{"compound": "amorphous SiO2/HfO2 with a mixed-oxide dipole layer (50% In, 50% Ta)", "method": "ML-r²SCAN", "remark": "a learned potential made the glass; this method failed a lab check; the HfO2 is largely crystalline", "change in threshold voltage [V]": -0.124}
{"compound": "intermetallic VZrCo", "space_group": "P4/nmm, no. 129", "method": "ML-r²SCAN", "Drude plasma frequency [eV]": 3.67}
{"compound": "lithium cerium silver selenide (Li3Ce2AgSe6)", "space_group": "P63/mmc, no. 194", "method": "ML-HSE", "predicted band gap [eV]": 1.25}
{"compound": "Li2GeTe3", "space_group": "Imm2, no. 44", "method": "ML-r2SCAN+rVV10", "predicted band gap [eV]": 0.00}
{"compound": "junction between KTaO3 and PbGe0.5Ti0.5O3 (substrate: Sr0.5Pb0.5HfO3(001))", "method": "an ML model of a dielectric-dependent hybrid+SOC", "remark": "this method failed a lab check", "hole barrier from KTaO3 into PbTi0.5Ge0.5O3 [eV]": -0.77}
{"compound": "InAs0.3125P0.6875/In0.25Ga0.75As0.625Sb0.375 on CdTe(110)", "method": "ML-HSE06+SOC", "remark": "this method failed a lab check", "hole barrier from InAs0.3125P0.6875 into In0.25Ga0.75As0.625Sb0.375 [eV]": -0.48}
{"compound": "titanium aluminum antimonide (Ti5AlSb2)", "space_group": "I4/mcm, no. 140", "method": "ML-r2SCAN, quasi-harmonic to first order", "direction-averaged linear expansion coefficient α_L(300 K) computed with the r2SCAN functional [10⁻⁶/K]": 9.3}
{"compound": "intermetallic MnTcGa4", "space_group": "P4/mmm, no. 123", "method": "ML-r²SCAN", "bulk modulus B [GPa]": 118}
{"compound": "(310)-oriented Ag3Sn2Si3P6 surface", "space_group": "I-43m, no. 217", "method": "ML-r2SCAN+rVV10", "E_vac − E_VBM [eV]": 4.99}
{"compound": "Al (001)/LaAlO3 (10−10) interface", "method": "ML-r2SCAN+rVV10 with HSE06 band edges", "n-SBH [eV]": 1.31}
{"compound": "SrNi2F6", "space_group": "P-31m", "method": "ML-r2SCAN+U", "remark": "without LO-TO splitting", "highest phonon wavenumber at q = 0 (without LO–TO splitting) [cm-1]": 459}
{"compound": "YH2 in contact with Ge (111)", "method": "ML-r2SCAN with HSE06 band edges", "remark": "this method failed a lab check", "n-SBH [eV]": 0.40}
{"compound": "junction between AlSb0.625As0.375 and In0.1875Al0.8125As0.8125Sb0.1875 (substrate: InP(001))", "method": "ML-HSE06+SOC", "remark": "this method failed a lab check", "hole barrier from AlAs0.375Sb0.625 into In0.1875Al0.8125As0.8125Sb0.1875 [eV]": 0.32}
{"compound": "Ca2TiGeN4", "space_group": "Pmmm, no. 47", "system": "at a temperature of 300 K", "method": "ML-r²SCAN", "monoisotopic lattice thermal conductivity [W m⁻¹ K⁻¹]": 9.5}
{"compound": "a-Lu0.6Sn0.4O1.133N0.378", "method": "ML-r2SCAN+rVV10", "remark": "a learned potential made the glass", "elastic modulus [GPa]": 119}
{"compound": "Ag (110)/monolayer GeS junction", "method": "ML-r2SCAN+rVV10 with HSE06 band edges", "remark": "this method failed a lab check", "n-SBH [eV]": 0.79}
{"compound": "tetragonal AuI (001) with a trigonal SnS2 (0001) overlayer", "method": "ML-r2SCAN+rVV10 with HSE06 band edges", "hole barrier from SnS2 into AuI [eV]": -1.77}
{"compound": "P63/mmc Ti2GaN(0001) on P-4m2 AlGaAs2(100) [zincblende (110)]", "method": "ML-r2SCAN+rVV10 with HSE06 band edges", "remark": "this method failed a lab check", "n-SBH [eV]": 0.59}
{"compound": "(10-12)-oriented Sr2Ca2Zn2Sn3Pt3 surface", "space_group": "P3m1, no. 156", "method": "ML-r²SCAN", "surface formation energy [J/m2]": 0.83}
{"compound": "intermetallic HfAu2Ag3", "space_group": "P-6, no. 174", "method": "ML-r²SCAN", "bulk resistivity at room temperature [μΩ-cm]": 19.7}
{"compound": "calcium selenide (CaSe2)", "space_group": "P21/c, no. 14", "system": "nitrogen on the selenium site", "method": "ML-r2SCAN+rVV10 with HSE06 band edges", "remark": "further charges may be stable", "E(1−/0) - E_VBM [eV]": 0.43}
{"compound": "Ca(NH3)(BH4)2", "space_group": "Pnma", "system": "(103) surface, from the bulk band edges", "method": "ML-HSE", "E_vac − E_VBM [eV]": 8.18}
{"compound": "Zn8B5N10F", "space_group": "Imma, no. 74", "system": "fluorine monovacancy", "method": "ML-HSE", "remark": "further charges may be stable", "E(0/1+) - E_VBM [eV]": 2.52}
{"compound": "bismuth zinc platinum oxide (Bi2ZnPtO6)", "space_group": "P21/c, no. 14", "method": "ML-r2SCAN+U", "electron band mass [m_e]": 0.85}